Estimates, from a fitted model

For each compound: ML-estimated elastic constant C33 [GPa]; ML-estimated Young's modulus E [GPa]; ML-estimated atomic volume [Å³]
Ce<sub>2</sub>Y<sub>6</sub>Mg<sub>3</sub>S<sub>15</sub> is 110 81 22.7
Yb<sub>3</sub>NbSi<sub>5</sub> is 180 157 18.54